ML-r2SCAN gives the (101) surface of Zn3Be2O5 (C2) a surface energy of 1.21 J/m².
ML-r2SCAN gives the Ag1 F4 Sc1 (110) surface (Cmmm) (from the bulk band edges) an IP of 6.80 eV.
ML-r2SCAN and r2SCAN+rVV10 gives ordered Mg0.25Cd0.75Te (Amm2) an ε(0) of 9.5.
ML-r2SCAN+rVV10 gives the Bi1 Pd2 Pt5 (118) surface (I4/mmm) a work function φ of 4.97 eV.